compound, theory, remark, density [g/cm³]
"non-crystalline MgO-La2O3 (28.2 mol% La2O3, balance MgO)", ML-r²SCAN+rVV10, a learned potential made the glass, 4.91
non-crystalline Ge58Ga22As20, ML-r²SCAN+rVV10, a learned potential made the glass, 5.32
a-Ni70B16Nb14, ML-r²SCAN, a learned potential made the glass, 8.60
amorphous P21Ti11Se60Sb8, ML-r²SCAN+rVV10, a learned potential made the glass, 4.16
non-crystalline Se82S14Sb4, ML-r²SCAN+rVV10, a learned potential made the glass, 4.01
non-crystalline S63Ge18Te10Se9, ML-r²SCAN+rVV10, a learned potential made the glass, 3.05
non-crystalline Ge43Te43Sb14, ML-r²SCAN+rVV10, a learned potential made the glass, 5.60
non-crystalline Al2O3-doped WO3 (15.6 mol% Al2O3), ML-r²SCAN+rVV10, a learned potential made the glass, 4.97